crystal, symmetry, system, theory, result
Rb3BaPd5Rh3F24, R3, at 300 K, ML-DFT (r2SCAN), monoisotopic lattice thermal conductivity 0.87 W/(m K)
Ra₂ZrBi₆O₁₃ (radium zirconium bismuth oxide), No. 2, -, ML-DFT (r2SCAN), "isotope-pure κph at room temperature, averaged over directions (BTE, r2SCAN) 1.11 W/(m K)"
MgZnS₂ (magnesium zinc sulfide), No. 122, temperature: 300, ML-DFT (r2SCAN), "isotope-pure κph at room temperature, averaged over directions (BTE, r2SCAN) 16.1 W/(m K)"
Cs₃Ge₂I₇, No. 139, at 300 K, ML-r2SCAN+rVV10, monoisotopic lattice thermal conductivity 0.51 W/(m K)
BiCoMn₂O₆ (bismuth cobalt manganese oxide), No. 26, at 300 K, ML-r2SCAN+U, monoisotopic lattice thermal conductivity 2.90 W/(m K)
RbKIn2Sb8, Pmn21, -, ML-r2SCAN+rVV10, "isotope-pure κph at room temperature, averaged over directions (BTE, r2SCAN) 0.87 W/(m K)"
Ca₄Ru₄Br₃F₂₁, No. 63, at 300 K, ML-r2SCAN+rVV10, monoisotopic lattice thermal conductivity 1.63 W/(m K)
Be₃TeO₂, No. 43, at 300 K, ML-r2SCAN+rVV10, monoisotopic lattice thermal conductivity 23.7 W/(m K)
Cu₂ZnSiS₄, No. 1, temperature: 300, ML-DFT (r2SCAN), "isotope-pure κph at room temperature, averaged over directions (BTE, r2SCAN) 6.8 W/(m K)"
C₃₈H₂₈N₂O₈, No. 2, at 300 K, ML-DFT (r2SCAN), monoisotopic lattice thermal conductivity 1.70 W/(m K)
Ba₄SnAs₄ (barium tin arsenide), No. 81, at 300 K, ML-r2SCAN+rVV10, monoisotopic lattice thermal conductivity 1.14 W/(m K)
Mg₂ZnBN₃, No. 194, at 300 K, ML-DFT (r2SCAN), monoisotopic lattice thermal conductivity 35 W/(m K)
Sr₃CaHf₄O₁₂ (strontium calcium hafnium oxide), No. 9, at 300 K, ML-DFT (r2SCAN), monoisotopic lattice thermal conductivity 2.95 W/(m K)
Sr₂CoPO₆, No. 225, at 300 K, ML-r2SCAN+U, monoisotopic lattice thermal conductivity 8.9 W/(m K)
LiCuI2, I-42d, at 300 K, ML-DFT (r2SCAN), monoisotopic lattice thermal conductivity 1.70 W/(m K)
LiMg4SbTe3, R3, at 300 K, ML-r2SCAN+rVV10, monoisotopic lattice thermal conductivity 4.7 W/(m K)
Ce₃O₄Br, No. 63, at 300 K, ML-DFT (r2SCAN), monoisotopic lattice thermal conductivity 3.6 W/(m K)
SrGaF₅ (strontium gallium fluoride), No. 15, at 300 K, ML-DFT (r2SCAN), monoisotopic lattice thermal conductivity 2.03 W/(m K)
AuGa3O6, P2/m, at 300 K, ML-DFT (r2SCAN), monoisotopic lattice thermal conductivity 11.2 W/(m K)
Ba₉Cu₂Zn₄O₁₄ (barium copper zinc oxide), No. 12, at 300 K, ML-DFT (r2SCAN), monoisotopic lattice thermal conductivity 1.86 W/(m K)
Tl2HgTe5, I4/mcm, temperature: 300, ML-DFT (r2SCAN), "isotope-pure κph at room temperature, averaged over directions (BTE, r2SCAN) 0.310 W/(m K)"
Sr6TaVP3O6, Cc, -, ML-DFT (r2SCAN), "isotope-pure κph at room temperature, averaged over directions (BTE, r2SCAN) 1.82 W/(m K)"
La₂Se₂S, No. 164, -, ML-r2SCAN+rVV10, "isotope-pure κph at room temperature, averaged over directions (BTE, r2SCAN) 3.04 W/(m K)"
CaMnSiS₄, No. 9, -, ML-r2SCAN+rVV10, "isotope-pure κph at room temperature, averaged over directions (BTE, r2SCAN) 1.02 W/(m K)"